Machine-learning estimates, not calculations

formula; space group; case; functional; remark; result
ferroelectric orthorhombic hafnia; -; Lu(Hf)–C(O) center; ML-estimated HSE06; shallow levels aren't counted; E(-2/-3) - E_VBM 3.45 eV
α-Al2O3; R-3c; La on Al's site next to Na on Al's site; ML-HSE06; shallow levels aren't counted; acceptor ionization energy (0/-1) 1.52 eV
diamond cubic silicon; Fd-3m; Si(i)–Si(i) center; estimated HSE06; shallow levels aren't counted; E(+1/0) - E_VBM 0.37 eV
4H-SiC; P63mc; Mg on Si's site next to interstitial Cl; ML-HSE06; shallow levels aren't counted; acceptor ionization energy (0/-1) 0.88 eV
bixbyite indium(III) oxide; Ia-3; Cr(i)–Si(In) center; ML-estimated HSE06; shallow levels aren't counted; E(+2/+1) - E_VBM 2.18 eV
hexagonal La2O3; P-3m1; C on La's site next to Ga on La's site; ML-predicted HSE06; shallow levels aren't counted; E(-1/-3) - E_VBM 4.05 eV
MgO; Fm-3m; Ga on Mg's site next to interstitial K; ML-predicted HSE06; shallow levels aren't counted; E(+2/0) - E_VBM 5.15 eV
monoclinic ZrO2; P21/c; S on O's site next to Si on Zr's site; ML-estimated HSE06; shallow levels aren't counted; E(+2/0) - E_VBM 2.08 eV
alpha-calcium fluoride; -; F(i)–Ga(Ca) center; ML-estimated HSE06; shallow levels aren't counted; E(+1/0) - E_VBM 1.29 eV
InGaZnO4 (IGZO); P2/m; P(Zn)–Ca(In) center, ordered alloy structure; surrogate HSE06; shallow levels aren't counted; E(+2/0) - E_VBM 2.61 eV
α-quartz SiO2; P3221; I on O's site next to Re on Si's site; estimated HSE06; shallow levels aren't counted; E(+3/+2) - E_VBM 1.18 eV
wurtzite gallium nitride; P6_3mc; Cr(i)–Zn(Ga) center; surrogate HSE06; shallow levels aren't counted; E(+1/0) - E_VBM 2.28 eV
beta-gallium(III) oxide; C2/m; Te(O)–Fe(Ga) center; surrogate HSE06; shallow levels aren't counted; E(+4/+2) - E_VBM 0.86 eV
zircon-type hafnium silicate; -; Si(Hf)–K(Hf) center; estimated HSE06; shallow levels aren't counted; E(-1/-2) - E_VBM 2.05 eV
wurtzite aluminum nitride; -; S(N)–Mn(Al) center; ML-HSE06; shallow levels aren't counted; acceptor ionization energy (0/-1) 5.4 eV
argutite (germania); -; Sn(Ge)–Ge(O) center; estimated HSE06; shallow levels aren't counted; E(+4/+2) - E_VBM 1.6 eV